ML-r2SCAN+rVV10 gives Bi$_3$Mg$_4$ (I-43d) an ω$_p$ of 3.27 eV. ML-r2SCAN meta-GGA predicts that HfPd5Pb2 (I4/mmm) has an ω$_p$ of 3.57 eV.